Machine-learning estimates, not calculations

formula, functional, remark, W_sep [J/m2]
tetragonal MoO2 (001) on top of TiAl (101), surrogate r2SCAN+rVV10, -, 3.22
RuAl (110)/Nb-terminated Nb2AlC (0001) interface, surrogate r2SCAN+rVV10, "this method has passed no lab check, and failed one on pairs that react", 5.15
F-43m GaN(100) on Pmn21 Cu3PSe4(010), surrogate r2SCAN+rVV10, -, 1.79
NiAs (10-11) on top of Hf (0001), surrogate r2SCAN+rVV10, -, 4.01
CuBS2 (101) on top of K3AuO (110), surrogate r2SCAN+rVV10, -, 0.56
Al (111)/Li2O (110) interface, surrogate r2SCAN+rVV10, this method failed a lab check: a work of adhesion's change between two substrates, 1.38
NiB (010) on top of VB (010), surrogate r2SCAN+rVV10, -, 5.96
Zn (0001) on top of AgInS2 (101), surrogate r2SCAN+rVV10, this method failed a lab check: work of separation, 0.69
Pm-3m Ni3Ge(100) on Fm-3m Ir2P(100), surrogate r2SCAN+rVV10, -, 5.47
P63/mmc YSF(10-10) on P21/c NdS2(100), surrogate r2SCAN+rVV10, -, 0.75
Ag (001)/LaB6 (111) interface, surrogate r2SCAN+rVV10, "this method has passed no lab check, and failed one on pairs that react", 1.37
HoRh (110) on top of BaSnO3 (110), surrogate r2SCAN+rVV10, this method failed a lab check: work of separation, 2.82